Rough figures, taken from calculations and perturbed at random.

Within approximate HSE06 hybrid DFT, the complex binding energy for Fermi level at the valence band maximum (positive = bound) for P on Ge's site next to interstitial H in diamond-cubic Ge (Fd-3m) comes to about -0.3 eV.
Within approximate HSE06 hybrid DFT, the complex binding energy for Be(Si)[−] + Oᵢ[0] -> (Be(Si)–Oᵢ)[−] (positive = bound) for Oᵢ-Be(Si) in 4H-SiC (remark: Be_Si–O_i can rearrange into a lower defect) comes to 1.4 eV.
For C on O's site next to Sn on Ga's site in beta-Ga2O3 (C2/m) (remark: C_O–Sn_Ga(+5) may not be converged; C_O(+5) may not be converged), the approximate HSE06 hybrid DFT complex binding energy for Fermi level at the host's own trapped hole's level (positive = bound) is about -1.50 eV.
Checked the approximate HSE06 hybrid DFT complex binding energy for Al(Zr)[0] + W(Hf)[2+] -> (Al(Zr)–W(Hf))[2+] (positive = bound) for W(Hf)-Al(Zr) in ordered Hf₀.₅Zr₀.₅O₂ (Pc, an ordered alloy) and got about 0.0 eV.
For v(O)-v(Ge) in rutile GeO₂ (remark: v_Ge–v_O can rearrange into a lower defect; v_Ge can rearrange into a lower defect), approximate HSE06 hybrid DFT gives the complex binding energy for Fermi level in the middle of the gap (positive = bound) as about 4.52 eV.
